# Properties predicted by machine learning for possibly hypothetical materials (not first-principles results)

Formula & Symmetry & System & Method & Remark & Result \\
\hline
Cs$_2$Te & #225 & F$_{Te}$ & ML-DD-RSH-CAM & further charges may be stable & acceptor ionization energy (0/-1) 3.70 eV \\
PbLaO$_2$Cl & #107 & - & ML-r2SCAN+rVV10 & - & heat of formation -2.65 eV/atom \\
1L phosphorene/AuAl$_2$(111) & - & - & ML-r2SCAN+rVV10 with HSE06 band edges & this method failed a lab check & electron Schottky barrier 0.42 eV \\
fcc Pd & - & dilute Ga impurity & ML-r²SCAN & - & ΔH$_{sol}$ (elemental solute reference) -2.02 eV \\